Estimates for ideal, clean interfaces

1. Pm-3m BaNbO3(100) on P42/mnm CoGa3(100): ML-predicted r²SCAN+rVV10 work of separation 1.78 J/m²
2. Pb(111) on ZrC(110) (rock salt structure): ML-predicted r²SCAN+rVV10 (remark: this method has passed no lab check, and failed one on pairs that react) work of separation 2.18 J/m²
3. P4/mmm TiAl(110) on Fm-3m Pb(111): ML-predicted r²SCAN+rVV10 work of separation 1.73 J/m²
4. cubic YIr2(110)/cubic InAs(110) stack: ML-predicted r²SCAN+rVV10 (remark: this method failed a lab check: work of separation) work of separation 2.4 J/m²
5. cubic CoGa(110)/cubic BaSnO3(100) stack: ML-predicted r²SCAN+rVV10 (remark: this method failed a lab check: work of separation) work of separation 1.81 J/m²
6. hexagonal Mg(10-11)/orthorhombic SiS2(110) stack: ML-predicted r²SCAN+rVV10 (remark: this method failed a lab check: work of separation) work of separation 0.2 J/m²
7. tetragonal VNi3(001)/trigonal CaMg2Bi2(0001) stack: ML-predicted r²SCAN+rVV10 (remark: this method failed a lab check: work of separation) work of separation 2 J/m²
8. tetragonal Sn(100)/cubic BaF2(110) stack: ML-predicted r²SCAN+rVV10 (remark: this method failed a lab check: work of separation) work of separation 0.31 J/m²
9. tetragonal CrO2(100)/orthorhombic Au2O3(010) stack: ML-predicted r²SCAN+rVV10 (remark: this method failed a lab check: work of separation) work of separation 1.48 J/m²
10. Bi(0001) on NbC(110) (rock salt structure): ML-predicted r²SCAN+rVV10 (remark: this method has passed no lab check, and failed one on pairs that react) work of separation 1.24 J/m²
11. cubic Cs2PtCl6(110)/monoclinic As2S3(010) stack: ML-predicted r²SCAN+rVV10 work of separation 0.16 J/m²
12. cubic CoSi2(111)/cubic YZn(111) stack: ML-predicted r²SCAN+rVV10 work of separation 2.88 J/m²
13. body-centered cubic Ta(110)/orthorhombic CaTi2O4(010) stack: ML-predicted r²SCAN+rVV10 work of separation 3.03 J/m²
14. LaInO3(001)–Re(0001) interface: ML-predicted r²SCAN+rVV10 (remark: this method failed a lab check: a work of adhesion's change between two substrates) work of separation 2.13 J/m²
15. cubic NiAl(110)/pyrite CoS2(100) stack: ML-predicted r²SCAN+rVV10 work of separation 1.63 J/m²
16. rhombohedral AlF3(0001)/rhombohedral KNdTe2(0001) stack: ML-predicted r²SCAN+rVV10 work of separation 0.63 J/m²